Estimated by a model fitted to DFT

compound & space group & system & theory & remark & result \\
\hline
monoclinic ZrO$_2$ & P2$_1$/c & complex formed by a W dopant on a Zr site and a C dopant on an O site (W$_\text{Zr}$–C$_\text{O}$) & ML-predicted HSE & shallow levels aren't counted & transition level above valence band (-1/-2) 4.67 eV \\
zinc-blende Si$_{0.5}$Ge$_{0.5}$ & - & complex formed by interstitial Be and an Al dopant on a Ge site (Be$_\text{i}$–Al$_\text{Ge}$), ordered mixed crystal & surrogate HSE & shallow levels aren't counted & transition level above valence band (+1/-1) 0.74 eV \\
cubic BAs & - & complex formed by a vacant B site and B-site Cu & ML-predicted HSE & shallow levels aren't counted & transition level above valence band (-2/-3) 1.69 eV \\
3C-SiC & - & complex formed by interstitial Ni and an As dopant on a Si site (Ni$_\text{i}$–As$_\text{Si}$) & estimated HSE & shallow levels aren't counted & transition level above valence band (+2/+1) 0.33 eV \\